Machine-learning estimates for possibly hypothetical materials (not calculations):

[ML-r²SCAN+D3] amorphous Se-Si-Ga-Ge (18 at.% Si, 8 at.% Ga and 7 at.% Ge, balance Se) (remark: a learned potential made the glass): estimated gap without tail states = 1.9 eV
[ML-r²SCAN+D3] amorphous Ge-Te-Sb-Si-S (31 at.% Te, 12 at.% Sb, 10 at.% Si and 10 at.% S, balance Ge) (remark: a learned potential made the glass): estimated gap without tail states = 1.1 eV
[ML-HSE06] amorphous S-Sb-Ga-Se (17 at.% Sb, 7 at.% Ga and 7 at.% Se, balance S) (remark: a learned potential made the glass): estimated gap without tail states = 1.9 eV
[ML-r2SCAN] amorphous lanthanum silicon aluminum tantalum oxide (Si/(La+Si+Al+Ta) = 0.28, Al/(La+Si+Al+Ta) = 0.18, Ta/(La+Si+Al+Ta) = 0.14) (remark: a learned potential made the glass): estimated gap with tail states = 4.3 eV
[ML-HSE06] amorphous As78Ta13Al9 oxide (remark: a learned potential made the glass): estimated gap with tail states = 4.5 eV
[ML-r²SCAN+D3] amorphous Ge-Al-Te-Se-Sb (17 at.% Al, 15 at.% Te, 9 at.% Se and 8 at.% Sb, balance Ge) (remark: a learned potential made the glass): estimated gap without tail states = 1.4 eV
[ML-HSE06] amorphous As82Ta18 oxide (remark: a learned potential made the glass): estimated gap with tail states = 4.4 eV
[ML-r²SCAN+D3] amorphous S-Ge-Ga-Si (16 at.% Ge, 15 at.% Ga and 7 at.% Si, balance S) (remark: a learned potential made the glass): estimated gap without tail states = 2.3 eV
[ML-r2SCAN] amorphous As51La40Y9 oxynitride with 40% N (remark: a learned potential made the glass): estimated gap with tail states = 2.7 eV
[ML-r²SCAN+D3] amorphous Ge38Si11Sb12Se39 (remark: a learned potential made the glass): estimated gap without tail states = 1.3 eV
[ML-HSE06] amorphous Ta52Si42Mg6 oxide (remark: a learned potential made the glass): estimated gap with tail states = 4.9 eV
[ML-r2SCAN] amorphous Sc59Si41 oxynitride with 17% N (remark: a learned potential made the glass): estimated gap with tail states = 3.4 eV
[ML-HSE06] amorphous SiTaON (18.8 at.% Si, 13.6 at.% Ta, 59.5 at.% O and 8.1 at.% N) (remark: a learned potential made the glass): estimated gap with tail states = 3.9 eV
[ML-r2SCAN] amorphous Sc46Si34Mg20 oxide (remark: a learned potential made the glass): estimated gap with tail states = 4.2 eV
[ML-r2SCAN] amorphous aluminum silicon scandium oxide (Si/(Al+Si+Sc) = 0.23, Sc/(Al+Si+Sc) = 0.22) (remark: a learned potential made the glass): estimated gap with tail states = 4.3 eV
[ML-r²SCAN+D3] amorphous Se-Sb-Ga-Ge (15 at.% Sb, 10 at.% Ga and 6 at.% Ge, balance Se) (remark: a learned potential made the glass): estimated gap without tail states = 1.4 eV